compound  theory  remark  work of separation [J/m²]
orthorhombic P2O5 (100)/cubic GaP (111)B, fit 2  ML-r2SCAN+rVV10  this method failed a lab check  0.24
monoclinic Ni5Ge3 (100)/monoclinic LuTaO4 (010)  ML-r2SCAN+rVV10  this method failed a lab check  0.93
hexagonal Ta2AlC (0001)/cubic BaO (100)  ML-r2SCAN+rVV10  this method failed a lab check  1.39
F-43m YNiSb(110) on P63/mmc GaS(0001)  ML-r2SCAN+rVV10  this method failed a lab check  0.53
tetragonal SnO2 (110)/hexagonal MoTe2 (0001)  ML-r2SCAN+rVV10  this method failed a lab check  0.44
Ia-3 Gd2O3(110) on Fm-3m PbSe(100)  ML-r2SCAN+rVV10  this method failed a lab check  0.73
cubic Ta (110)/cubic RuSe2 (100)  ML-r2SCAN+rVV10  this method failed a lab check  3.31
R-3m RbSmS2(0001) on Fd-3m Ge(111)  ML-r2SCAN+rVV10  this method failed a lab check  0.37